Surrogate-model predictions

ML-estimated r2SCAN+rVV10 predicts that tetragonal YSi$_{2}$ (001) on an orthorhombic Ir$_{2}$Si (100) substrate has a work of separation per unit area of 5.2 J m⁻².
ML-estimated r2SCAN+rVV10 predicts that hexagonal CaAgP (10-10) on a cubic BaSnO$_{3}$ (100) substrate has a work of separation per unit area of 2.2 J m⁻².
ML-estimated r2SCAN+rVV10 gives TaN (10-10) [P-6m2] on an orthorhombic GdAlO$_{3}$ (100) substrate (remark: this method failed a lab check: work of separation) a work of separation per unit area of 1.5 J m⁻².
ML-estimated r2SCAN+rVV10 predicts that tetragonal Gd$_{2}$BiO$_{2}$ (001) on a cubic GaSb (100) substrate (remark: this method failed a lab check: work of separation) has a work of separation per unit area of 2.1 J m⁻².
ML-estimated r2SCAN+rVV10 gives P-6m2 WC(11-20) on Fm-3m Ca(111) a work of separation per unit area of 2.6 J m⁻².
ML-estimated r2SCAN+rVV10 predicts that tetragonal CuAl$_{2}$ (101) on an orthorhombic CuSe$_{2}$ (010) substrate has a work of separation per unit area of 1.5 J m⁻².
ML-estimated r2SCAN+rVV10 predicts that cubic Ni (100) on an orthorhombic ScSi (111) substrate has a work of separation per unit area of 3.8 J m⁻².
ML-estimated r2SCAN+rVV10 predicts that hexagonal Tl (10-11) on a cubic SrSe (100) substrate (remark: this method failed a lab check: work of separation) has a work of separation per unit area of 0.5 J m⁻².
ML-estimated r2SCAN+rVV10 predicts that hexagonal Os (10-11) on a rhombohedral AlF$_{3}$ (0001) substrate (remark: this method failed a lab check: work of separation) has a work of separation per unit area of 0.5 J m⁻².
ML-estimated r2SCAN+rVV10 gives monoclinic CuAl (11-2) on a rhombohedral KDyS$_{2}$ (10-14) substrate (remark: this method failed a lab check: work of separation) a work of separation per unit area of 1 J m⁻².
ML-estimated r2SCAN+rVV10 predicts that hexagonal NbN (10-10) on a tetragonal SrHBr (001) substrate (remark: this method failed a lab check: work of separation) has a work of separation per unit area of 0.4 J m⁻².
ML-estimated r2SCAN+rVV10 predicts that cubic BAs (100) on a rhombohedral AlF$_{3}$ (01-12) substrate has a work of separation per unit area of 0.5 J m⁻².
ML-estimated r2SCAN+rVV10 predicts that P63/mmc Zr2InN(10-10) on Cmce KO(110) (remark: this method failed a lab check: work of separation) has a work of separation per unit area of 0.4 J m⁻².
ML-estimated r2SCAN+rVV10 gives cubic ThSe (100) on a cubic LiH (100) substrate (remark: this method failed a lab check: work of separation) a work of separation per unit area of 0.3 J m⁻².
ML-estimated r2SCAN+rVV10 predicts that tetragonal PdHg (111) on a cubic YSe (100) substrate has a work of separation per unit area of 1.9 J m⁻².
ML-estimated r2SCAN+rVV10 predicts that hexagonal Zn (0001) on a tetragonal BaSrTi$_{2}$O$_{6}$ (110) [perovskite (100)] substrate (remark: this method failed a lab check: work of separation) has a work of separation per unit area of 0.8 J m⁻².